Surrogate-model predictions

| compound | case | theory | binding energy for Te_O(+2) + Zn_Ga(-1) → Te_O–Zn_Ga(+1) [eV] |
|---|---|---|---|
| β-Ga2O3 | Te at an O site paired with Zn in place of one Ga atom | surrogate HSE06 | 1.4 |